| compound | symmetry | method | remark | result |
|---|---|---|---|---|
| magnesium metavanadate (MgV2O6) | P-1 | ML-HSE06, on the structure from r2SCAN | - | electronic dielectric constant 4.08 |
| Na(110)/N-terminated Ti3AlN(001) (antiperovskite structure) | - | ML-r2SCAN+rVV10 | this method failed a lab check | reversible work per unit area to separate the interface into two free surfaces 0.98 J/m^2 |